Estimates, from a fitted model

For each compound: ML-estimated formation enthalpy [eV/atom]; ML-estimated melting point T_m [K]; ML-estimated volume per atom [Å³]; ML-estimated Debye temperature [K]
Nd-Ir compound Nd5Ir2: -0.55, 1300, 27.7, 170
Hg2C6: 0.50, 1000, 15.74, 220
Li3WN3: -0.76, 1200, 11.48, 420
Cd(AlH4)2: 0.04, 440, 13.17, 310
Mg0.63Zn0.37O: -2.6, 2200, 9.60, 710
terbium lutetium oxide TbLuO3 (Pnma): -3.9, 2500, 13.63, 400
potassium zinc fluoride K6ZnF8: -2.9, 1000, 17.70, 320
TlIn2SbTe2S3: -0.44, 890, 28.8, 170
barium erbium titanium sulfide Ba6Er2Ti4S17: -2.0, 1600, 24.2, 290
calcium tantalum tin oxide Ca4Ta6SnO21: -3.1, 2000, 12.58, 440
cobalt molybdenum chloride Co6MoCl9: -0.8, 720, 20.3, 210
cesium dysprosium fluoride CsDyF4: -4.0, 1200, 18.58, 240
cerium sulfide CeS11: -0.51, 580, 25.7, 190
ZnSF8: -2.1, 330, 13.22, 240
zinc titanium fluoride ZnTiF6: -3.3, 910, 12.84, 380
Mg7Sn2: -0.18, 850, 23.0, 290
sodium erbium fluoride NaErF4: -4.0, 1200, 12.63, 360
nickel nitride Ni2N6: 0.50, 850, 10.43, 490
SrAl3O3F5: -3.8, 1600, 11.69, 540
LiCu2N2: 0.07, 1000, 10.18, 400
ytterbium copper telluride YbCuTe2: -1.0, 1300, 26.3, 170
La2Os2S7: -1.3, 1600, 20.1, 280
Sr(SH)2: -1.1, 810, 20.2, 240
cesium chromium sulfide CsCrS2: -1.2, 1400, 24.6, 250